Machine-learning estimates, not calculations

1. m-HfO2, Mg_Hf-O_i pair: surrogate HSE06 binding energy evaluated at the conduction band's bottom -0.52 eV
2. silicon, Lu-on-Si substitution adjacent to Se on the Si sublattice: estimated HSE06 reaction energy gain for Lu_Si(-1) + Se_Si(+1) → Lu_Si–Se_Si(0) 1.4 eV
3. 4H-SiC, Ga_Si-Zn_C complex: ML-predicted HSE06 binding energy (positive if they attract) (Ga_Si(0) + Zn_C(+1) → Ga_Si–Zn_C(+1)) 1.56 eV
4. sapphire (Al2O3), Se_O-Sn_Al complex: surrogate HSE06 binding energy (positive if they attract) (Se_O(0) + Sn_Al(+1) → Se_O–Sn_Al(+1)) 0.35 eV
5. bixbyite Sc2O3, Zr on the Sc sublattice paired with the Mn interstitial at nearest-neighbour distance: surrogate HSE06 association energy for Zr_Sc(+1) + Mn_i(-1) → Zr_Sc–Mn_i(0) 0.71 eV
6. hexagonal GaN, W on the Ga site beside substitutional Fe on the Ga sublattice: estimated HSE06 energy gain upon Fe_Ga(0) + W_Ga(+2) → Fe_Ga–W_Ga(+2) 0.32 eV
7. ZrO2 [P42/nmc], migration of interstitial Au, tetragonal, charge +2: ML-predicted HSE06 migration barrier 1.92 eV
8. zinc-blende InP, one B atom in place of a host In atom adjacent to the V_In defect: ML-estimated HSE06 binding energy (positive if they attract) (B_In(0) + v_In(-1) → B_In–v_In(-1)) 0.2 eV